Learned estimates of DFT results for real and hypothetical materials:

Al6 Ni1 Rh5 (Immm) by ML-r2SCAN => cohesive energy 5.51 eV/atom
Ba1 Ca1 Pb2 Zn2 (P$\bar{3}$m1) by ML-r2SCAN => cohesive energy 2.57 eV/atom